Q: What does ML-r2SCAN+rVV10 give for C$_{20}$H$_{16}$MnN$_{6}$O$_{10}$ (P$\bar{1}$)?
A: The CBM effective mass is 6.1 mₑ.

Q: What does an ML model of a dielectric-dependent hybrid+SOC give for the junction between KTa$_{0.25}$Nb$_{0.75}$O$_{3}$ and LaAl$_{0.25}$Lu$_{0.75}$O$_{3}$, strained to K$_{0.5}$Ag$_{0.5}$TaO$_{3}$ (001) (remark: this method failed a lab check)?
A: The valence band offset (KTa$_{0.25}$Nb$_{0.75}$O$_{3}$ relative to LaAl$_{0.25}$Lu$_{0.75}$O$_{3}$) is -0.45 eV.